Estimated by a model fitted to DFT

CoPt(001) [P4/mmm]/KPrS2(10-14) [R-3m] interface; surrogate r2SCAN+rVV10 (remark: this method failed a lab check: work of separation); work of separation 1.51 J/m2
Pm-3m PdCu3(100) on P21/c Pt5Se4(001); surrogate r2SCAN+rVV10; work of separation 2.03 J/m2
VP(10-10) [P63/mmc]/NiMnSb(100) [F-43m] interface; surrogate r2SCAN+rVV10; work of separation 2.68 J/m2
Sr3SnO(100) [Pm-3m]/Ta2AlC(0001) [P63/mmc] interface; surrogate r2SCAN+rVV10; work of separation 2.17 J/m2
Pd(111)/ZrC(001) interface; surrogate r2SCAN+rVV10 (remark: this method has passed no lab check, and failed one on pairs that react); work of separation 3.17 J/m2
AuZn(110) [Pm-3m]/Pt2Si(101) [I4/mmm] interface; surrogate r2SCAN+rVV10; work of separation 2.51 J/m2
Ti3AlN(100) [Pm-3m]/YZn(100) [Pm-3m] interface; surrogate r2SCAN+rVV10; work of separation 2.66 J/m2
AuSn4(010) [Ccce]/FeP2(101) [Pnnm] interface; surrogate r2SCAN+rVV10 (remark: this method failed a lab check: work of separation); work of separation 1.65 J/m2
Cu3Au(110) [Pm-3m]/BaSb2O6(10-11) [P-31m] interface; surrogate r2SCAN+rVV10 (remark: this method failed a lab check: work of separation); work of separation 1.36 J/m2
SiO2(110) [I-42d]/HfZrO4(001) [P21] [ferroelectric hafnia (100)] interface; surrogate r2SCAN+rVV10; work of separation 2.98 J/m2
NdSe(100) [Fm-3m]/BaCl2(100) [Pnma] interface; surrogate r2SCAN+rVV10 (remark: this method failed a lab check: work of separation); work of separation 0.59 J/m2
Co2MnSi(110) [Fm-3m]/Rb2ZnCl4(001) [Pnma] interface; surrogate r2SCAN+rVV10 (remark: this method failed a lab check: work of separation); work of separation 0.42 J/m2
R32 Ni3Se2(10-11) on Pm-3m LuPd(100); surrogate r2SCAN+rVV10; work of separation 2.88 J/m2
Au(111) [Fm-3m]/Nb3Ge(111) [Pm-3n] interface; surrogate r2SCAN+rVV10; work of separation 3.37 J/m2
NiAl(110) [Pm-3m]/MgMoN2(0001) [P63/mmc] interface; surrogate r2SCAN+rVV10 (remark: this method failed a lab check: work of separation); work of separation 2 J/m2
CuMnAs(100) [P4/nmm]/Pt(100) [Fm-3m] interface; surrogate r2SCAN+rVV10; work of separation 4 J/m2
Fm-3m Pt(100) on I41/amd ScVO4(110); surrogate r2SCAN+rVV10 (remark: this method failed a lab check: work of separation); work of separation 1.02 J/m2
Im-3m Ir3Ge7(100) on P-6m2 TaN(10-10); surrogate r2SCAN+rVV10; work of separation 1.8 J/m2
Ru(0001) [P63/mmc]/AgScSe2(10-10) [P-3m1] interface; surrogate r2SCAN+rVV10 (remark: this method failed a lab check: work of separation); work of separation 2.07 J/m2
Ni3Sn4(100) [C2/m]/RbTmO2(0001) [R-3m] interface; surrogate r2SCAN+rVV10 (remark: this method failed a lab check: work of separation); work of separation 0.51 J/m2
Al(111) [Fm-3m]/SrSn(001) [Cmcm] interface; surrogate r2SCAN+rVV10; work of separation 1.11 J/m2
Ta2C(0001) [P-3m1]/AlP(100) [F-43m] interface; surrogate r2SCAN+rVV10 (remark: this method failed a lab check: work of separation); work of separation 3.13 J/m2
PtGe2(010) [Pnnm]/KBr(100) [Fm-3m] interface; surrogate r2SCAN+rVV10 (remark: this method failed a lab check: work of separation); work of separation 0.29 J/m2
P63/m Nb3S4(10-10) on P42/mnm SnO2(110); surrogate r2SCAN+rVV10 (remark: this method failed a lab check: work of separation); work of separation 1.59 J/m2
Immm K2PtS2(011) on P-421m BaS3(100); surrogate r2SCAN+rVV10; work of separation 0.37 J/m2
CoGa(110) [Pm-3m]/Ru(0001) [P63/mmc] interface; surrogate r2SCAN+rVV10; work of separation 4.56 J/m2
NiSi(001) [Pnma]/MoSi2(001) [I4/mmm] interface; surrogate r2SCAN+rVV10; work of separation 2.91 J/m2
ZnS(100) [F-43m]/BaSb2O6(10-12) [P-31m] interface; surrogate r2SCAN+rVV10; work of separation 1.48 J/m2
CoSi2(110) [Fm-3m]/LiI(110) [Fm-3m] interface; surrogate r2SCAN+rVV10 (remark: this method failed a lab check: work of separation); work of separation 0.51 J/m2
In(101)/CaMoO4(112) interface; surrogate r2SCAN+rVV10 (remark: this method failed a lab check: a work of adhesion's change between two substrates); work of separation 0.42 J/m2
I4/mmm ZrH2(101) on Im-3m Fe(100); surrogate r2SCAN+rVV10; work of separation 3.46 J/m2
Cu(111) [Fm-3m]/Bi4Te3(10-14) [R-3m] interface; surrogate r2SCAN+rVV10 (remark: this method failed a lab check: work of separation); work of separation 1.49 J/m2